# Learned estimates of DFT results for real and hypothetical materials

Compound & Symmetry & Case & Method & Remark & Result \\
\hline
Ta4PtZn2 & P6222 & - & ML-r²SCAN & - & predicted band gap 0.00 eV \\
Ge1 Se3 Sn1 & P21/c, No. 14 & at 300 K & ML-r2SCAN+rVV10 & - & lattice contribution to thermal conductivity in the isotopically pure limit 0.65 W/mK \\
Bi1 Mg1 S4 Tl1 & Imma, No. 74 & - & ML-r²SCAN & - & conduction-band effective mass 0.273 m_0 \\
AlSb/Hg0.3125Mg0.6875S0.0625Se0.125Te0.8125 on MgSe0.1875Te0.8125(110) & - & - & ML-HSE06 with spin–orbit coupling & this method failed a lab check & CBO (Hg0.3125Mg0.6875S0.0625Se0.125Te0.8125 relative to AlSb) -0.59 eV \\
F6 Mg1 Ni1 Rb2 & R-3, No. 148 & - & ML-r2SCAN+U and HSE06 & - & ε∞ 2.17 \\
Cd1 Li2 O4 Si1 & C2/m, No. 12 & (10-1) facet & ML-r2SCAN+rVV10 & - & valence band maximum below the vacuum level 6.00 eV \\
glassy Hf-Te-O (cation ratio Hf:Te = 64:36) & - & - & ML-r²SCAN & a learned potential made the glass & low-frequency dielectric constant 17.5 \\
Nb(110) on Ti-ended PbTiO3(100) (tetragonal perovskite structure) & - & - & ML-r2SCAN+rVV10 & this method failed a lab check & work of separation W_sep 2.41 J m-2 \\
Ca1 O6 Rb2 Te2 & R-3m, No. 166 & (01-18) facet & ML-r2SCAN+rVV10 & - & valence band maximum below the vacuum level 5.20 eV \\
film of Cu(111) on Y2Si2O7(111) & - & - & ML-r2SCAN+rVV10 & this method failed a lab check & work of separation W_sep 0.81 J m-2 \\
rhombohedral IrF3(10-11) covered by orthorhombic NiSi(011) & - & - & ML-r2SCAN+rVV10 with HSE06 band edges & this method failed a lab check & n-SBH 1.89 eV \\
P2 Sc1 Y1 & R-3m, No. 166 & (0001) facet & ML-r²SCAN & - & surface energy 1.94 J m-2 \\
Co1 Ge2 Ir1 V2 & Pm, No. 6 & - & ML-r²SCAN & - & B0 198 GPa \\
ScPd on N-terminated diamond(110) & - & - & ML-r2SCAN with HSE06 band edges & this method failed a lab check & n-SBH 2.58 eV \\
Ag1 Cs3 F7 & P4/mbm, No. 127 & - & ML-r²SCAN & - & enthalpy of formation -2.16 eV per atom \\
Na2 O7 Se2 & P-1, No. 2 & - & ML-r²SCAN & without LO-TO splitting & maximum zone-center phonon frequency (no LO-TO splitting) 965 1/cm \\
Mg2 Rh2 Si1 & Immm, No. 71 & - & ML-r²SCAN & - & electrical resistivity at 300 K 11.1 μΩ-cm \\
I2 Se2 U1 & C2/m, No. 12 & - & ML-r2SCAN+rVV10 & - & conduction-band effective mass 14.1 m_0 \\
Br6 K1 Na2 Y1 & R3, No. 146 & - & ML-r2SCAN+rVV10 & - & conduction-band effective mass 9.1 m_0 \\
pyrochlore Y2Nb2O7 & - & neutral Va_O center, O-rich & ML-r2SCAN+U & - & formation energy E_f 5.68 eV \\
R-3m SrCN2(01-12) on Fm-3m TaN(100), fit 2 & - & - & ML-r2SCAN+rVV10 & this method failed a lab check & work of separation W_sep 1.03 J m-2 \\
Al1 Cu2 Zn8 & C2/m, No. 12 & - & ML-r²SCAN & - & predicted band gap 0.00 eV \\
Mo1 Re3 Sc2 & R-3m, No. 166 & (10-17) facet & ML-r²SCAN & - & surface energy 2.82 J m-2 \\
bilayer Sb2S2O & - & - & ML-r2SCAN+rVV10 & this method failed a lab check & ideal work of separation 0.352 J m-2 \\